According to ML-DFT (r2SCAN), BaMoF6 (Pbca) has a Curie Weiss temperature of 0 K.